crystal, symmetry, case, theory, remark, result
orthorhombic Sr3Ca3S4O2, "Pmmn, #59", (011) face, ML-DFT (r2SCAN), -, ionisation energy 4.50 eV
monoclinic Cs2TaTe2S, "C2/m, #12", -, ML-r²SCAN+rVV10, -, electron effective mass m* 1.48 m0
tetragonal KSbTe2, "I4/mcm, #140", -, ML-r²SCAN+rVV10, -, electron effective mass m* 0.243 m0
orthorhombic Sc6Zn2O6Te2Se3, "Imm2, #44", -, ML-DFT (r2SCAN), -, bulk modulus B 85 GPa
1L h-BN supported on magnesium (10-10), -, -, ML-r²SCAN+rVV10, -, W_ad (unrelaxed) 0.20 J m-2
trigonal gallium phosphate (10-10) covered by hexagonal AuSn (10-10), -, -, ML-r²SCAN+rVV10 with HSE06 band edges, this method failed a lab check, Schottky barrier height for electrons 0.82 eV
La2Ni4SbAs3, P-4m2, -, ML-DFT (r2SCAN), -, modulus of rigidity 50 GPa
monolayer SnSe on PtTe, -, -, ML-r²SCAN+rVV10 with HSE06 band edges, this method failed a lab check, Schottky barrier height for electrons 1.23 eV
tetragonal K3Na21U7NiS30, "P42/mnm, #136", -, ML-DFT (r2SCAN), -, clamped-ion permittivity ε_∞ computed with the r2SCAN functional 4.79
Ir6Hf2B8Br3, P-1, (001) surface, ML-DFT (r2SCAN), -, work function φ 5.36 eV
monoclinic Ca5MnP4, "Cm, #8", temperature: 300, ML-DFT (r2SCAN), -, "Tr(κ_L)/3 of the isotopically pure material at 300 K (BTE, r2SCAN functional) 1.60 W/m·K"
tetragonal Dy2NpS3, "I4/mmm, #139", (211) face, ML-DFT (r2SCAN), -, r2SCAN-calculated hydrogen adsorption energy ΔE_H -0.55 eV
orthorhombic Ca2MnSb2, "Cmc21, #36", (041) face, ML-r²SCAN+rVV10, -, ionisation energy 3.71 eV
tetragonal Al2CS, "P-4m2, #115", point defect Si_{Al}, ML-hybrid DFT (HSE06), further charges may be stable, (+1/0) defect level above the top of the valence band 1.12 eV
tetragonal HfTiSb, "I4/mmm, #139", -, ML-r²SCAN+rVV10, -, bulk modulus B 129 GPa
orthorhombic Sc2InGaN4, "Pmc21, #26", point defect V_{N}, ML-r²SCAN with HSE06 band edges, further charges may be stable, (+1/0) defect level above the top of the valence band 2.52 eV